Estimates for ideal, clean interfaces

At the ML-r2SCAN+rVV10 level, ZnSe(100) with an InGaN2(100) [wurtzite (11-20)] overlayer shows a work of separation of 1.6 J/m².
At the ML-r2SCAN+rVV10 level, AlSb(110) with a TaB(111) overlayer (remark: this method failed a lab check: work of separation) shows a work of separation of 2.14 J/m².